ML-r2SCAN+U predicts that CeMn₂O₄ (Imma) has a phonon cutoff frequency of 604 1/cm.

ML-r2SCAN+U+rVV10 shifted to the HSE06 gap gives CoY$_2$O$_6$ (Cmce) a photovoltaic efficiency limit of a 0.5 μm film from direct optical transitions of 26 %.